Estimates for ideal, clean interfaces

K3P(10-10)/Ca3Ti2O7(110) was studied in ML-predicted r2SCAN+rVV10, where its ideal work of separation equals 0.9 J/m².
Within ML-predicted r2SCAN+rVV10, YN(100)/CaZn2P2(0001) is found to have an ideal work of separation of 1.4 J/m².
SiC2N4(100)/SrZnO2(101) was studied in ML-predicted r2SCAN+rVV10, where its ideal work of separation equals 0.8 J/m².
Within ML-predicted r2SCAN+rVV10, P6/mmm NdGa2(10-11) on Pm-3m MgPd(100) is found to have an ideal work of separation of 2.8 J/m².
ZrSi(010)/V2AlC(0001) was studied in ML-predicted r2SCAN+rVV10, where its ideal work of separation equals 4.5 J/m².
Within ML-predicted r2SCAN+rVV10, the interface between Ca(001) and sinoite-structured Si2N2O(110) (remark: this method failed its lab check) is found to have an ideal work of separation of 2.4 J/m².
the interface between Ir(111) and FeSi-structured RhSi(110) was studied in ML-predicted r2SCAN+rVV10 (remark: this method has passed no lab check, and failed one on pairs that react), where its ideal work of separation equals 3.9 J/m².
Within ML-predicted r2SCAN+rVV10, NiAs(10-10)/VH2(110) is found to have an ideal work of separation of 1.9 J/m².
Within ML-predicted r2SCAN+rVV10, Fd-3m LaRu2(110) on Cmcm ScGe(010) is found to have an ideal work of separation of 2.9 J/m².
ScNbO4(010)/CaSO4(010) was studied in ML-predicted r2SCAN+rVV10, where its ideal work of separation equals 0.8 J/m².
Within ML-predicted r2SCAN+rVV10, LaMg3(110)/BeAl2O4(100) (remark: this method failed a lab check: work of separation) is found to have an ideal work of separation of 2.1 J/m².
Within ML-predicted r2SCAN+rVV10, Im-3m W(110) on R-3m PtCoO2(01-12) is found to have an ideal work of separation of 4 J/m².
Ta3Al2C(100)/In(110) was studied in ML-predicted r2SCAN+rVV10, where its ideal work of separation equals 2.5 J/m².
P6/mmm YGa2(0001) on I4/mmm La2BiO2(101) was studied in ML-predicted r2SCAN+rVV10, where its ideal work of separation equals 2.1 J/m².
Sr2Si(001)/tetragonal PbTiO3(100) was studied in ML-predicted r2SCAN+rVV10, where its ideal work of separation equals 1.7 J/m².
Within ML-predicted r2SCAN+rVV10, the interface between Hf(0001) and FeB-structured HfSi(111) (remark: this method has passed no lab check, and failed one on pairs that react) is found to have an ideal work of separation of 3.6 J/m².
Within ML-predicted r2SCAN+rVV10, InNbO4(010)/CsPbF3(110) is found to have an ideal work of separation of 0.8 J/m².
Ba3GeO(010)/BaO2(001) was studied in ML-predicted r2SCAN+rVV10, where its ideal work of separation equals 0.8 J/m².
Within ML-predicted r2SCAN+rVV10, TbAs(100)/Hf2Ge(211) is found to have an ideal work of separation of 1.8 J/m².
Within ML-predicted r2SCAN+rVV10, TiIr3(110)/TlBiTe2(10-14) (remark: this method failed a lab check: work of separation) is found to have an ideal work of separation of 2.7 J/m².
TaB2(0001)/Al(111) was studied in ML-predicted r2SCAN+rVV10, where its ideal work of separation equals 4.2 J/m².
VB(001)/Ti2AlN(0001) was studied in ML-predicted r2SCAN+rVV10, where its ideal work of separation equals 5.1 J/m².
Within ML-predicted r2SCAN+rVV10, RhTe(10-11)/WSe2(0001) (remark: this method failed a lab check: work of separation) is found to have an ideal work of separation of 0.7 J/m².
AlB2-type YSi2(10-11)/Cu2S(100) was studied in ML-predicted r2SCAN+rVV10 (remark: this method failed a lab check: work of separation), where its ideal work of separation equals 1.2 J/m².